Predictions of a model fitted to DFT for materials that may not exist (not simulated directly)

We ran ML-r2SCAN and r2SCAN+rVV10 on Sc2SrTe4 (No. 122) and found that its optical permittivity ε_opt is 10.6.
We ran ML-HSE06 on Zn3B2O6 (No. 2) and found that its optical permittivity ε_opt is 2.85.